The ML-estimated unit-cell parameter a of rhombohedral O3 Sb1 Zn1 (R$\bar{3}$, #148) is of order 0.649 nm.
The ML-estimated unit-cell parameter a of HfGaI4 (I-4) is of order 0.912 nm.